ML-DFT-r2SCAN predicts that Na2TiSb2PdRh2 (P3m1) has a predicted band gap of 0.00 eV.
ML-DFT-r2SCAN predicts that GeNi2 (C2/m) has a predicted band gap of 0.00 eV.
ML-r2SCAN+U predicts that cupric tungstate (P-1) has a predicted band gap of 2.04 eV.
ML-r2SCAN+rVV10 predicts that GaZnSe2 (Pm) has a predicted band gap of 1.42 eV.
ML-r2SCAN+rVV10 gives CoCrSe2 (Pmm2) a predicted band gap of 0.00 eV.
ML-r2SCAN+U gives Ni4Te3Se3O16 (P1) a predicted band gap of 3.33 eV.
ML-r2SCAN+rVV10 predicts that TlCs3As2 (Ibam) has a predicted band gap of 0.63 eV.
ML-DFT-r2SCAN predicts that Ga5Rh6Mg (Immm) has a predicted band gap of 0.00 eV.